compound; space group; theory; Drude plasma frequency [eV]
YPt9In2; P4/mmm; ML-r²SCAN; 3.93
AuNi3Ga7Zr19; Pnma; ML-r²SCAN; 1.62
MnVZr; Imma; ML-r²SCAN; 3.03
WIrFe5Al3Be2; I4/mmm; ML-r²SCAN; 2.45